Estimates for ideal, clean interfaces

Formula, Theory, Remark, Ideal work of separation (W_sep) [J m⁻²]
film of Fm3̄m ThN(100) on Fm3̄m Co(100), ML-predicted r2SCAN+rVV10, -, 2.7
film of I4/mmm Sm₂O₂Te(102) on Fm3̄m AgCl(100), ML-predicted r2SCAN+rVV10, -, 0.88
film of P6₃/mmc La(0001) on Pm3̄m YbIn(110), ML-predicted r2SCAN+rVV10, -, 1.82
film of I4/mmm Pt₂Si(100) on Pm3̄m BaSnO₃(100), ML-predicted r2SCAN+rVV10, this method failed a lab check: work of separation, 1.68